Hf5Mg3 (space group P4/mmm); ML-DFT (r2SCAN); bulk over shear modulus 1.85
La4Ni3O12 (space group C2/m); ML-DFT (r2SCAN); bulk over shear modulus 2.32
La12Mg9V13Re2Pt3 (space group P2/m); ML-DFT (r2SCAN); bulk over shear modulus 2.17
Hf6AlC4 (space group Cmcm); ML-DFT (r2SCAN); bulk over shear modulus 1.39
C4H7ONWCl (space group P-1); ML-r2SCAN+rVV10; bulk over shear modulus 2.11
K2Ca9Ti6O23 (space group P63/mmc); ML-DFT (r2SCAN); bulk over shear modulus 2.01
Be4SeSO2 (space group Pca21); ML-DFT (r2SCAN); bulk over shear modulus 1.40
Ba2NiN2 (space group I4/mmm); ML-DFT (r2SCAN); bulk over shear modulus 2.22
LiCuRuO4 (space group Imma); ML-DFT (r2SCAN); bulk over shear modulus 2.38
ZnMnVO(PO4)2 (space group Pnma); ML-r2SCAN+U; bulk over shear modulus 2.61
SrAg2GeSeS3 (space group P1); ML-DFT (r2SCAN); bulk over shear modulus 2.54
Ca24V3In2Co6Ru (space group F-43m); ML-DFT (r2SCAN); bulk over shear modulus 1.92